ML estimates for materials that may not exist (not calculations):

Q: What does ML-r2SCAN give for Rb2Cu3Au in C2/c?
A: The resistivity ρ at 300 K is 26 μΩ-cm.

Task: estimate the ML-r2SCAN result for La5Si in P4/mmm, No. 123.
Answer: resistivity ρ at 300 K 120 μΩ-cm